Machine-learning estimates, not calculations

Calculations on PdCu3(100) [Pm-3m] covered by Ti(0001) [P6_3/mmc] with ML-r2SCAN+rVV10 yield an ideal work of separation (W_sep) of 4.72 J m-2. With ML-r2SCAN+rVV10, we obtain for SnO(001) [P4/nmm] covered by AlP(100) [F-43m] an ideal work of separation (W_sep) of 0.72 J m-2. With ML-r2SCAN+rVV10, we obtain for Pnma CaSnO3(010) on I-42d CuAlS2(101) an ideal work of separation (W_sep) of 0.96 J m-2. Calculations on Sn(100) [I4_1/amd] covered by RhSi(100) [P2_13] with ML-r2SCAN+rVV10 yield an ideal work of separation (W_sep) of 1.53 J m-2. Calculations on Na(111) [Im-3m] covered by LaB6(111) [Pm-3m] with ML-r2SCAN+rVV10 yield an ideal work of separation (W_sep) of 1.09 J m-2. With ML-r2SCAN+rVV10, we obtain for ZrN(100) [Fm-3m] covered by CrB(111) [Cmcm] an ideal work of separation (W_sep) of 2.83 J m-2. Calculations on Cu2S(101) [P4_32_12] covered by PbClF(001) [P4/nmm] with ML-r2SCAN+rVV10 yield an ideal work of separation (W_sep) of 0.37 J m-2. Calculations on KCl(100) [Fm-3m] covered by GeO2(100) [P4_2/mnm] with ML-r2SCAN+rVV10 yield an ideal work of separation (W_sep) of 0.35 J m-2.